Estimates for ideal, clean interfaces

Calculations on Ce(111) on top of scheelite-type HfGeO$_{4}$(001) with ML-estimated r2SCAN+rVV10 (remark: this method failed a lab check: a work of adhesion's change between two substrates) yield a reversible work per unit area to separate the interface into two free surfaces of 2.78 J/m2. Calculations on Al$_{3}$Sc(111) on top of anti-CdI2-type Nb$_{2}$C(01$\bar{1}$1) with ML-estimated r2SCAN+rVV10 (remark: this method has passed no lab check, and failed one on pairs that react) yield a reversible work per unit area to separate the interface into two free surfaces of 3.07 J/m2. Calculations on a film of LaRh$_{2}$(111) (Fd$\bar{3}$m) on BaCO$_{3}$(001) (Pnma) with ML-estimated r2SCAN+rVV10 (remark: this method failed a lab check: work of separation) yield a work per unit area to separate the interface into two free surfaces of 1.2 J/m2. Calculations on a film of NdS(100) (Fm$\bar{3}$m) on Nd$_{2}$O$_{2}$Se(01$\bar{1}$1) (P$\bar{3}$m1) with ML-estimated r2SCAN+rVV10 (remark: this method failed a lab check: work of separation) yield a work per unit area to separate the interface into two free surfaces of 1.14 J/m2. Calculations on a film of SrRuO$_{3}$(010) (Pnma) on Co$_{3}$O$_{4}$(100) (Fd$\bar{3}$m) with ML-estimated r2SCAN+rVV10 (remark: this method failed a lab check: work of separation) yield a work per unit area to separate the interface into two free surfaces of 2.92 J/m2. With ML-estimated r2SCAN+rVV10, we obtain for a film of Ir(111) (Fm$\bar{3}$m) on LaPd$_{3}$(111) (Pm$\bar{3}$m) a work per unit area to separate the interface into two free surfaces of 3.45 J/m2. Calculations on a film of CdAs$_{2}$(110) (I4$_{1}$22) on LiTaO$_{3}$(11$\bar{2}$0) (R3c) with ML-estimated r2SCAN+rVV10 yield a work per unit area to separate the interface into two free surfaces of 0.63 J/m2. With ML-estimated r2SCAN+rVV10, we obtain for a film of Mo$_{5}$Si$_{3}$(100) (I4/mcm) on HgPo(100) (Fm$\bar{3}$m) a work per unit area to separate the interface into two free surfaces of 2.78 J/m2. Calculations on Imma Ca3GeO(110) on P63/mmc Al5C3N(0001) with ML-estimated r2SCAN+rVV10 yield a work per unit area to separate the interface into two free surfaces of 1.13 J/m2. With ML-estimated r2SCAN+rVV10, we obtain for a film of Pd$_{3}$S(110) (Cmcm) on AuI(001) (P4$_{2}$/ncm) (remark: this method failed a lab check: work of separation) a work per unit area to separate the interface into two free surfaces of 0.73 J/m2. With ML-estimated r2SCAN+rVV10, we obtain for P63/mmc Co(10-10) on P63/mmc Zr(0001) a work per unit area to separate the interface into two free surfaces of 4.52 J/m2. Calculations on a film of ZrSiSe(001) (P4/nmm) on ZnTe(110) (F$\bar{4}$3m) with ML-estimated r2SCAN+rVV10 (remark: this method failed a lab check: work of separation) yield a work per unit area to separate the interface into two free surfaces of 0.22 J/m2. With ML-estimated r2SCAN+rVV10, we obtain for Ce(001) on top of ζ-Fe2N-type V$_{2}$C(111) (remark: this method has passed no lab check, and failed one on pairs that react) a reversible work per unit area to separate the interface into two free surfaces of 3.2 J/m2. Calculations on a film of FeNi(001) (P4/mmm) on ScNbO$_{4}$(110) (P2/c) with ML-estimated r2SCAN+rVV10 (remark: this method failed a lab check: work of separation) yield a work per unit area to separate the interface into two free surfaces of 1.67 J/m2. Calculations on a film of TiAlN$_{2}$(001) (P4/mmm) [rock salt (100)] on SrMg$_{2}$Sb$_{2}$(0001) (P$\bar{3}$m1) with ML-estimated r2SCAN+rVV10 (remark: this method failed a lab check: work of separation) yield a work per unit area to separate the interface into two free surfaces of 1.07 J/m2. Calculations on P42/mnm ZnF2(100) on Pmn21 Cu2ZnSiS4(010) with ML-estimated r2SCAN+rVV10 yield a work per unit area to separate the interface into two free surfaces of 0.37 J/m2.